Machine-learning estimates, not calculations

Task: estimate the ML-estimated HSE06 result for a C atom at an interstitial site paired with an extra, interstitial Cl atom in cubic diamond (C).
Answer: charge-conserving binding energy for C_i(-1) + Cl_i(0) → C_i–Cl_i(-1) 4.84 eV

Task: estimate the ML-predicted HSE06 result for the Sb_Si-Co_i complex in diamond cubic Si [Fd-3m].
Answer: binding energy of the pair in charge state +1 -0.11 eV

Q: What does surrogate HSE06 give for Ge occupying one Ga site with Zn substituting for Ga as its nearest neighbour in β-Ga2O3 [C2/m]?
A: The equilibrium binding energy at the conduction band's bottom is 0.52 eV.

Task: estimate the surrogate HSE06 result for a complex of the Ag_Hf substitutional defect and one O atom in an interstitial position at nearest-neighbour separation in polar orthorhombic HfO2.
Answer: fixed-charge binding energy for Ag_Hf(-1) + O_i(0) → Ag_Hf–O_i(-1) 1.08 eV

Task: estimate the surrogate HSE06 result for a single Re atom replacing Zr in the first coordination shell of Y at a site normally held by Zr in HfZrO4 [Pc] (an ordered alloy).
Answer: association energy for Re_Zr(-4) + Y_Zr(-1) → Re_Zr–Y_Zr(-5) -0.42 eV

Q: What does surrogate HSE06 give for a nearest-neighbor pair of Se on the S site and B replacing a W atom in bulk 2H-WS2?
A: The charge-neutral pair binding energy is 0.15 eV.

Task: estimate the ML-estimated HSE06 result for the 1NN complex of the Mn interstitial with the Ge vacancy in rutile GeO2.
Answer: energy released by the reaction v_Ge(0) + Mn_i(+3) → v_Ge–Mn_i(+3) 3.92 eV

Q: What does estimated HSE06 give for As on Si's site next to interstitial Li in quartz (SiO2) [P3221]?
A: The pair binding energy (As_Si(0) + Li_i(+1) → As_Si–Li_i(+1)) is 0.31 eV.

Q: What does estimated HSE06 give for substitutional Zr on the Ga site directly beside interstitial Cu in wurtzite GaN?
A: The binding energy for E_F pinned at mid-gap is -0.19 eV.

Q: What does surrogate HSE06 give for a Cl_i interstitial beside a V_La vacancy in A-La2O3?
A: The stabilization energy of the pair in v_La(-3) + Cl_i(+1) → v_La–Cl_i(-2) is 1.79 eV.

Task: estimate the ML-HSE06 result for the nearest-neighbour pair of substitutional Hf on the B site and substitutional Si on the B site in h-BN.
Answer: binding energy (attraction positive) for Hf_B(0) + Si_B(0) → Hf_B–Si_B(0) 1.8 eV

Task: estimate the ML-estimated HSE06 result for a defect pair of vanadium at an interstitial site and a Ga-for-Al substitution in alpha-Al2O3.
Answer: binding energy (positive if they attract) (Fermi level at the valence band's top) 0 eV

Q: What does ML-predicted HSE06 give for Cd on Al's site next to Si on Al's site in rhombohedral perovskite LaAlO3?
A: The fixed-charge binding energy for Cd_Al(+1) + Si_Al(+1) → Cd_Al–Si_Al(+2) is 0.12 eV.

Q: What does ML-estimated HSE06 give for the nearest-neighbour configuration of a single Te atom replacing N and the Zn_Al substitutional defect in 2H-AlN?
A: The complex binding energy for total charge 0 is 1.17 eV.

Task: estimate the ML-predicted HSE06 result for Cu on Mo's site next to Sr on Mo's site in 2H-MoS2 [P63/mmc].
Answer: Fermi-level-dependent binding energy at mid-gap 0.91 eV

Task: estimate the estimated HSE06 result for the nearest-neighbour pair of an interstitial K atom and Li on the Zr sublattice in monoclinic ZrO2.
Answer: binding energy for Li_Zr(-3) + K_i(+1) → Li_Zr–K_i(-2) 1.74 eV